formula	symmetry	method	states at the Fermi level [per eV per atom]
Ni$_{14}$RhSi (nickel rhodium silicide)	Amm2, No. 38	ML-r²SCAN	1.11
La$_2$Ge$_4$AlP$_3$	P$\bar{4}$m2, No. 115	ML-r²SCAN	0.315